orthorhombic Al2Si (No. 74) by ML-r2SCAN meta-GGA => plasma energy ħω_p 9.53 eV
orthorhombic YRh3BSi (No. 47) by ML-r2SCAN meta-GGA => plasma energy ħω_p 3.98 eV
orthorhombic SrCa2Au (No. 62) by ML-r2SCAN meta-GGA => r2SCAN plasma frequency 2.31 eV
orthorhombic RhRu2Al4 (No. 65) by ML-r2SCAN meta-GGA => r2SCAN plasma frequency 4.60 eV
monoclinic LaSmTi4As10 (No. 15) by ML-r²SCAN+rVV10 => plasma energy ħω_p 2.78 eV
hexagonal YZrB4 (No. 191) by ML-r2SCAN meta-GGA => plasma energy ħω_p 5.27 eV
ScAlGa2Fe3Pt4 (P42/mmc) by ML-r2SCAN meta-GGA => plasma energy ħω_p 3.59 eV
monoclinic Ti2NbC (No. 12) by ML-r2SCAN meta-GGA => plasma energy ħω_p 3.99 eV
cubic ZrN (No. 225) by ML-r2SCAN meta-GGA => plasma energy ħω_p 8.90 eV
tetragonal RuIrZn (No. 107) by ML-r2SCAN meta-GGA => plasma energy ħω_p 5.17 eV
tetragonal Sr8Mg3Al2Zn3 (No. 136) by ML-r2SCAN meta-GGA => plasma energy ħω_p 2.13 eV
Ba8Pt2Mg3 (C2/m) by ML-r2SCAN meta-GGA => plasma energy ħω_p 1.65 eV
trigonal BaTcSi (No. 162) by ML-r2SCAN meta-GGA => plasma energy ħω_p 2.78 eV
cubic PrCu3Ti4O12 (No. 204) by ML-r²SCAN+U => plasma energy ħω_p 1.41 eV
orthorhombic Cu3Nb2N3S (No. 29) by ML-r2SCAN meta-GGA => plasma energy ħω_p 2.15 eV
monoclinic AgAu4In (No. 12) by ML-r²SCAN, from the Fermi surface => average plasma frequency 7.85 eV
rhombohedral Ca12MgZn3 (No. 166) by ML-r2SCAN meta-GGA => plasma energy ħω_p 2.58 eV
monoclinic GeTaS4 (No. 12) by ML-r²SCAN+rVV10 => plasma energy ħω_p 3.35 eV
tetragonal InGaAg4Te3S3 (No. 115) by ML-r²SCAN+rVV10 => plasma energy ħω_p 2.14 eV
orthorhombic U3ReB3OsRu (No. 31) by ML-r2SCAN meta-GGA => plasma energy ħω_p 1.60 eV
orthorhombic Y2Au4B5 (No. 69) by ML-r2SCAN meta-GGA => plasma energy ħω_p 3.54 eV
Zn6Cu3Ag3Au2 (F-43m) by ML-r2SCAN meta-GGA => plasma energy ħω_p 7.22 eV
Ti4Bi2P (Pbca) by ML-r2SCAN meta-GGA => plasma energy ħω_p 1.61 eV
orthorhombic ZrNi2Ir (No. 59) by ML-r2SCAN meta-GGA => plasma energy ħω_p 3.35 eV